# Output of a DFT surrogate (not simulated directly)

SrF2 (C2/c), (100) surface, from the bulk band edges | ML-r²SCAN | valence band maximum below the vacuum level: 7.98 eV
crystalline TiW on Al2O3, with 7 interfacial O atoms per nm² | ML-r²SCAN (remark: a learned potential made the glass; this method failed a lab check) | gate electrode EWF: 4.44 eV
IrFe3CoS13 (#4) | ML-r2SCANh | ΔHf: -0.47 eV/atom
In2Al3AsS3 (#198) | ML-r2SCAN and r2SCAN+rVV10 | static k value: 14.3
Mo2Ac5O12 (#12), neutral V_O, O-rich | ML-r²SCAN | formation energy: 4.93 eV
CoCuS2 (#53) | ML-r²SCAN | K0: 95 GPa
Ca(110)/hexagonal BN(0001) stack | ML-r2SCAN+rVV10 with HSE06 band edges (remark: this method failed a lab check) | n-type SBH: 0.89 eV
SiGe(110)/BaSiN2(010) junction | ML-r2SCAN+rVV10 with HSE06 band edges | VBM of SiGe relative to BaSiN2: 0.27 eV